Estimates, from a fitted model

The room-temperature ML-estimated heat of formation in Mo4Th5 is -0.11 eV atom⁻¹.